Estimated by a model fitted to DFT

## wurtzite GaN, lithium substituting for gallium next to a V_Ga vacancy
surrogate HSE06 results
neutral-state association energy: 1.85 eV